Within ML-DFT (r2SCAN), hexagonal Zr3Ir2Sn3 (space group P-62m, hexagonal) is found to have a bulk modulus B0 of 139 GPa.
Within ML-DFT (r2SCAN), largely disordered AuTi deposited on amorphous alumina, with 4.5 interfacial O atoms per nm² (remark: a learned potential made the glass) is found to have a work of adhesion Wad for rigid separation of 2.7 J m⁻².
Within ML-DFT (r2SCAN), tetragonal Na3Y3ZrS8 (space group P4_2/n, tetragonal) (remark: without LO-TO splitting) is found to have a top zone-centre optical mode of 321 cm^-1.
amorphous Hf0.39Zr0.36La0.25O1.25N0.417 was studied in ML-r²SCAN+rVV10 (remark: a learned potential made the glass), where its Young's modulus of elasticity equals 124 GPa.
Within ML-r²SCAN with HSE06 band edges, a PdBi2 contact on β-Ga2O3(-201) (remark: this method failed a lab check) is found to have a ΦBn of 0.6 eV.
Within ML-DFT (r2SCAN), rhombohedral Hf2NiAl3 (space group R-3m, rhombohedral) is found to have a free-carrier plasma frequency of 3.4 eV.
Within ML-r²SCAN+rVV10, amorphous Si0.6B0.3Al0.1O0.957N0.562 (remark: a learned potential made the glass) is found to have a density (d) of 2.4 g/cm³.
Within ML-r²SCAN+rVV10, cubic Ti3MnGaS8 (space group F-43m, cubic) is found to have a free-carrier plasma frequency of 1.3 eV.
monoclinic Ba2Hf2AlZn3Pt3 (space group C2, monoclinic) was studied in ML-DFT (r2SCAN), where its ΔEf equals -0.7 eV atom⁻¹.
Within ML-r²SCAN+rVV10, amorphous 88.3ZnO-8.9Al2O3-2.8In2O3 (mol%) (remark: a learned potential made the glass) is found to have a density (d) of 5.2 g/cm³.
Within ML-hybrid DFT (HSE06), the (100) surface plane of tetragonal SrMgAsF (space group P4/nmm, tetragonal) (from the bulk band edges) is found to have a valence band maximum below the vacuum level of 4.3 eV.
Within ML-DFT (r2SCAN), largely disordered AlCd deposited on amorphous hafnium silicate (remark: a learned potential made the glass; this method failed a lab check) is found to have an effective gate work function φm,eff of 3.9 eV.